Estimated by a model fitted to DFT

| Compound | Method | Remark | Work of separation [J/m²] |
|---|---|---|---|
| CaAg(010) [Cmcm]/YPO4(110) [I4_1/amd] junction | surrogate r²SCAN+rVV10 | this method failed a lab check: work of separation | 0.9 |